# Predictions of a model fitted to DFT for known or invented materials

compound  symmetry  system  theory  CBM depth below vacuum [eV]
ordered Cd₀.₈Mg₀.₂Se  R3m  (112̄0) surface plane, from the bulk band edges  ML-r²SCAN+rVV10  4.71
Ba4As2O  I4/mmm  (001) surface, from the bulk band edges  ML-r2SCAN meta-GGA  2.21
HgMg₂O₃  Cc  (010) surface plane, from the bulk band edges  ML-HSE06 hybrid DFT  4.31
BiSbS3  C2/m  (20-1) surface, from the bulk band edges  ML-HSE06 hybrid DFT  4.44
Na₁₂EuZr₁₅PaO₄₀  P6̄m2  (112̄0) surface plane, from the bulk band edges  ML-r2SCAN meta-GGA  4.04
NaWSbO₆  Pbcn  (310) surface plane, from the bulk band edges  ML-r2SCAN meta-GGA  4.81
KBaRaO₆  Cm  (010) surface plane, from the bulk band edges  ML-r²SCAN+U  3.50
zinc titanium nitride  I4̄2d  (103) surface plane, from the bulk band edges  ML-HSE06 hybrid DFT  2.46